MgCu4Cl6F [F-43m]; ML-r2SCAN+U; estimated band gap: 0.00 eV